Neural-network predictions for real and hypothetical materials (not simulated directly):

ML-r²SCAN+rVV10 run on K2Se (potassium selenide) (Fm-3m), at 300 K finished: 90% quantile of the κL-weighted phonon frequency distribution = 96 cm-1
ML-r²SCAN+U run on O20 Pa3 Si3 Tl3 W3 (C2/c), at 300 K finished: 90% quantile of the κL-weighted phonon frequency distribution = 313 cm-1
ML-r²SCAN+U run on Cs2 O7 Sr1 U2 (I4/mmm), at 300 K finished: 90% quantile of the κL-weighted phonon frequency distribution = 320 cm-1
ML-DFT (r2SCAN) run on As4 Si2 Sn1 (P2), at 300 K finished: 90% quantile of the κL-weighted phonon frequency distribution = 98 cm-1